Properties predicted by machine learning.

Crystal; Theory; Remark; Conduction band discontinuity ΔEc (positive if higher in the insulator) [eV]
amorphous Ta0.7Si0.3Se2.35 on monolayer MoS2; ML-r2SCAN with hybrid band edges; "a learned potential made the glass; this method failed a lab check"; 1.13
Y0.6Si0.4O1.24Al0.31/4H-SiC interface; ML-r2SCAN with hybrid band edges; "a learned potential made the glass; this method failed a lab check"; 0.96
GexSn1−xO2 (x = 0.6)/3C-SiC interface; ML-r2SCAN with hybrid band edges; "a learned potential made the glass; this method failed a lab check"; -0.55
Hf0.9Lu0.1O1.95/GaN interface; ML-r2SCAN with hybrid band edges; "a learned potential made the glass; this method failed a lab check"; 1.86
Ho0.6Hf0.4O1.7/monolayer MoTe2 interface; ML-r2SCAN with hybrid band edges; "a learned potential made the glass; this method failed a lab check; 4f levels left out"; 2.57
Si0.8Al0.2O1.9/4H-SiC interface; ML-r2SCAN with hybrid band edges; "a learned potential made the glass; this method failed a lab check"; 2.57
La0.6V0.4O1.9/GaAs interface; ML-r2SCAN with hybrid band edges; "a learned potential made the glass; this method failed a lab check"; 1.47
B0.7Y0.3O1.29N0.14/4H-SiC interface; ML-r2SCAN with hybrid band edges; "a learned potential made the glass; this method failed a lab check"; 1.94
Ca0.7Si0.3O1.3/Ge interface; ML-r2SCAN with hybrid band edges; "a learned potential made the glass; this method failed a lab check"; 2.91
Nb0.7Al0.3O2.2/InAlAs2 interface; ML-r2SCAN with hybrid band edges; "a learned potential made the glass; this method failed a lab check"; 0.60
P0.6Ga0.4O2.1/monolayer MoSe2 interface; ML-r2SCAN with hybrid band edges; "a learned potential made the glass; this method failed a lab check"; 1.40
Ti0.7Ta0.3O2.15/GaN interface; ML-r2SCAN with hybrid band edges; "a learned potential made the glass; this method failed a lab check"; 0.80
amorphous P0.8Si0.2O2.4 on Si; ML-r2SCAN with hybrid band edges; "a learned potential made the glass; this method failed a lab check"; 3.82
amorphous Al0.7La0.3Se0.91N0.39 on 4H-SiC; ML-r2SCAN with hybrid band edges; "a learned potential made the glass; this method failed a lab check"; 0.44
Al2O3/Ge7Sn interface; ML-r2SCAN with hybrid band edges; "a learned potential made the glass; this method failed a lab check"; 3.14
Si0.7Ga0.3O1.85/SiGe interface; ML-r2SCAN with hybrid band edges; "a learned potential made the glass; this method failed a lab check"; 2.19
GaLuO3/4H-SiC interface; ML-r2SCAN with hybrid band edges; "a learned potential made the glass; this method failed a lab check"; -0.32
B2Ca2O5/Ga2AsSb interface; ML-r2SCAN with hybrid band edges; "a learned potential made the glass; this method failed a lab check"; 3.11
Mg0.8Hf0.2O0.87N0.22/monolayer MoS2 interface; ML-r2SCAN with hybrid band edges; "a learned potential made the glass; this method failed a lab check"; 2.61
Ta0.9Ti0.1O2.45/InAs interface; ML-r2SCAN with hybrid band edges; "a learned potential made the glass; this method failed a lab check"; 2.51
amorphous B0.8Sr0.2O1.02N0.25 on InP; ML-r2SCAN with hybrid band edges; "a learned potential made the glass; this method failed a lab check"; 3.81
Zn0.6Zr0.4O1.02N0.25/4H-SiC interface; ML-r2SCAN with hybrid band edges; "a learned potential made the glass; this method failed a lab check"; -0.62
Sc0.7Hf0.3Se1.65/Si interface; ML-r2SCAN with hybrid band edges; "a learned potential made the glass; this method failed a lab check"; 0.93
HfxSn1−xO2 (x = 0.7)/monolayer MoS2 interface; ML-r2SCAN with hybrid band edges; "a learned potential made the glass; this method failed a lab check"; 0.99
Si0.6Pr0.4O1.54N0.17/4H-SiC interface; ML-r2SCAN with hybrid band edges; "a learned potential made the glass; this method failed a lab check; 4f levels left out"; 1.80
La0.6P0.4O1.9/GaN interface; ML-r2SCAN with hybrid band edges; "a learned potential made the glass; this method failed a lab check"; 3.01
La2Si2O7/monolayer MoS2 interface; ML-r2SCAN with hybrid band edges; "a learned potential made the glass; this method failed a lab check"; 3.42
amorphous Mg0.7Sr0.3O1 on InP; ML-r2SCAN with hybrid band edges; "a learned potential made the glass; this method failed a lab check"; 2.07
amorphous B0.5La0.5O1.29N0.14 on Si; ML-r2SCAN with hybrid band edges, after melting in r2SCAN; this method failed a lab check; 2.22
amorphous Zr0.8Ti0.2O2 on 4H-SiC; ML-r2SCAN with hybrid band edges; "a learned potential made the glass; this method failed a lab check"; 0.05
amorphous Zr0.6Sc0.4O1.8 on 4H-SiC; ML-r2SCAN with hybrid band edges; "a learned potential made the glass; this method failed a lab check"; 0.40
amorphous In0.7Y0.3O0.91N0.39 on 4H-SiC; ML-r2SCAN with hybrid band edges; "a learned potential made the glass; this method failed a lab check"; -1.85